Estimated by a model fitted to DFT

Crystal & Space group & Case & Functional & Remark & Result \\
\hline
polar orthorhombic HfO2 & - & Ti on Hf's site next to interstitial H & estimated HSE06 & - & neutral complex dissociation energy 2.26 eV \\
β-Si3N4 & - & single La atom replacing Si next to one Mn atom in place of a host Si atom & surrogate HSE06 & - & pair binding energy at total charge -3 -0.95 eV \\
bixbyite Y2O3 & - & Si atom at an interstitial site, q = +2 & ML-estimated HSE06 & - & migration enthalpy 1.79 eV \\
monoclinic ZrO2 & P21/c & nearest-neighbour pair of Ba substituting for Zr and the N-on-O substitution & estimated HSE06 & shallow levels aren't counted & transition level for +5/+3 relative to the VBM 0.63 eV \\
wurtzite GaN & - & substitutional Cl on the N sublattice paired with O at a N site & estimated HSE06 & - & binding energy associated with Cl_N(0) + O_N(+1) → Cl_N–O_N(+1) 0.27 eV \\
bulk hexagonal BN & - & nearest-neighbour configuration of one Ni atom in an interstitial position and the Re-on-B substitution & estimated HSE06 & shallow levels aren't counted & (+1/0) level measured from the valence band maximum 2.81 eV \\
SiGe & F-43m & diffusing Ta interstitials, q = +2, ordered zinc-blende & ML-r2SCAN & - & diffusion barrier 2.21 eV \\
rutile germanium dioxide & P4_2/mnm & interstitial vanadium diffusion, net charge +4 & ML-predicted r²SCAN & - & migration barrier 0.94 eV \\
rock-salt MgO & - & Al_Mg substitutional defect and the Cl interstitial on neighbouring sites & ML-HSE06 & shallow levels aren't counted & energy of the +1/0 transition below the conduction band bottom 2.73 eV \\
zinc-blende ZnTe & - & -2 state of interstitially diffusing C & ML-r2SCAN & - & activation energy for migration 0.81 eV \\
bixbyite In2O3 & - & Fe_In-V_In pair & surrogate HSE06 & - & binding energy in the neutral charge state 0.33 eV \\
rhombohedral LaAlO3 & R-3c & As on La's site next to Cl on O's site & surrogate HSE06 & - & binding energy, neutral complex from neutral partners 2.31 eV \\
silicon & - & Cu at an interstitial site immediately neighbouring an interstitial K atom & ML-predicted HSE06 & shallow levels aren't counted & (+1/0) level measured from the valence band maximum 1 eV \\
wurtzite AlN & P63mc & W on Al's site next to Y on Al's site & ML-HSE06 & - & fixed-charge binding energy for W_Al(-2) + Y_Al(0) → W_Al–Y_Al(-2) 0.5 eV \\
fluorite CeO2 & - & nearest-neighbor pair of Y in place of one Ce atom and Mg replacing a Ce atom & ML-HSE06 & shallow levels aren't counted & position of the -1/-3 level above the VBM 1.37 eV \\
zinc-blende GaP & - & C on Ga's site next to In on Ga's site & ML-predicted HSE06 & shallow levels aren't counted & ε(0/-1) referenced to the valence band edge 1.64 eV \\
A-type La2O3 & - & Ni on La's site next to a vacancy of La & estimated HSE06 & shallow levels aren't counted & -4/-5 thermodynamic level (from VBM) 4.44 eV \\
diamond-cubic Ge & Fd-3m & Bi on Ge's site next to Zn on Ge's site & ML-HSE06 & - & binding energy (positive if they attract) (Bi_Ge(+1) + Zn_Ge(-2) → Bi_Ge–Zn_Ge(-1)) 0.8 eV \\
SiO2 & P3221 & Ga on interstitial sites [+1], α-quartz & ML-predicted r2SCAN & - & migration energy 0.35 eV \\
zinc-blende GaAs & F-43m & Ga monovacancy with a single Al atom replacing Ga as its nearest neighbour & ML-HSE06 & - & binding energy when E_F lies at the valence band's top 0.03 eV \\
zinc-blende GaSb & - & complex of Si on the Sb sublattice and P substituting for Ga at nearest-neighbour separation & ML-predicted HSE06 & shallow levels aren't counted & location of ε(+1/-1) above the valence band edge 0.64 eV \\
α-Al2O3 & - & extra Cu atom between lattice sites next to an interstitial Cu atom & surrogate HSE06 & shallow levels aren't counted & ε(0/-2) − E_V 7.74 eV \\
zinc-blende ZnSe & F-43m & Y on Zn's site next to Y on Zn's site & estimated HSE06 & - & pair binding energy at total charge 0 -0.17 eV \\
YOF & R-3m & Sr_Y–V_Y complex in charge state -4, rhombohedral & ML-r2SCAN & - & hopping barrier for long-range diffusion 2.9 eV \\
HfSiO4 & I41/amd & complex of lanthanum in place of one hafnium atom and a nickel interstitial & ML-HSE06 & - & binding energy of the pair in charge state 0 0.62 eV \\
4H-carborundum & - & vanadium interstitial defect neighboring a hydrogen interstitial defect & surrogate HSE06 & - & E$_{bind}$ ((H$_{i}$–vanadium$_{i}$)$^{2+}$ formed from H$_{i}^{1+}$ + vanadium$_{i}^{1+}$, positive means attraction) 1.26 eV \\
HfZrO4 & Pc & complex of Ba in place of one Zr atom and La in place of one Zr atom, an ordered alloy & ML-HSE06 & shallow levels aren't counted & E(-1/-3) − E_VBM 1.7 eV \\
SnO2 & P42/mnm & Sc migration by the interstitial mechanism, rutile, charge +3 & ML-r2SCAN & - & migration barrier 0.58 eV \\
zinc-blende InP & F-43m & Ta atom occupying an In site next to an extra, interstitial Cu atom & ML-predicted HSE06 & shallow levels aren't counted & transition level above valence band (+3/+2) 0.6 eV \\
zinc-blende ZnS & - & Na substituting for Zn in the first coordination shell of a single W atom replacing Zn & ML-estimated HSE06 & shallow levels aren't counted & 0/-1 thermodynamic level (from VBM) 2.48 eV \\
2H-WS2 & P63/mmc & nearest-neighbor pair of zinc substituting for tungsten and a C_W substitution & ML-HSE06 & - & binding energy (attraction positive) for C_W(-1) + Zn_W(-1) → C_W–Zn_W(-2) 0.59 eV \\
cuprite (Cu2O) & - & one La atom in place of a host Cu atom and the Na-on-Cu substitution on neighbouring sites & estimated HSE06 & - & binding energy (positive if they attract) (between neutral defects) 0.18 eV \\